Surrogate-model predictions

ML-r2SCAN+rVV10 gives AgMg(110) on Ti-ended Ti5Si3(0001) (Mn5Si3 structure) (remark: this method has passed no lab check, and failed one on pairs that react) an ideal work of separation of 2.3 J m-2.
ML-r2SCAN+rVV10 predicts that the P-3m1 BaMg2As2(0001)/Fd-3m C(111) interface has an ideal work of separation of 1.5 J m-2.
ML-r2SCAN+rVV10 predicts that the P4_2/mnm IrO2(110)/Fd-3m YIr2(110) interface has an ideal work of separation of 3.5 J m-2.
ML-r2SCAN+rVV10 predicts that the Pm-3m YbPd(111)/Fd-3m LaPt2(111) interface has an ideal work of separation of 2.8 J m-2.
ML-r2SCAN+rVV10 predicts that the P-62m TaN(11-20)/Pmmn TaNi3(010) interface has an ideal work of separation of 3.6 J m-2.
ML-r2SCAN+rVV10 gives the I4/mmm In(001)/C2/m Y2Si2O7(110) interface (remark: this method failed a lab check: work of separation) an ideal work of separation of 0.5 J m-2.
ML-r2SCAN+rVV10 predicts that the Pm-3m SrMg(111)/Im-3m V(110) interface has an ideal work of separation of 2.2 J m-2.
ML-r2SCAN+rVV10 predicts that the I4/mcm Mo5Ge3(110)/Aea2 Si2CN4(100) interface (remark: this method failed a lab check: work of separation) has an ideal work of separation of 2.3 J m-2.
ML-r2SCAN+rVV10 predicts that the Fm-3m YH2(110)/Fm-3m Pt(110) interface has an ideal work of separation of 4.1 J m-2.
ML-r2SCAN+rVV10 predicts that P63/mmc Mg(0001) on P4/mmm TiAl(110) has an ideal work of separation of 1.9 J m-2.
ML-r2SCAN+rVV10 predicts that the Pnma TiB(001)/Cmce Ba2PdF6(100) interface (remark: this method failed a lab check: work of separation) has an ideal work of separation of 2.4 J m-2.
ML-r2SCAN+rVV10 gives the Pm-3m TmAu(110)/P3_221 SiO2(01-11) interface (remark: this method failed a lab check: work of separation) an ideal work of separation of 2.3 J m-2.